Properties predicted by machine learning for materials that may not exist (not calculations):

At the ML-r2SCAN+rVV10 level, rhombohedral CoI₁₂Sc₇ in R-3, rhombohedral shows a mdh* of 5.3 mₑ.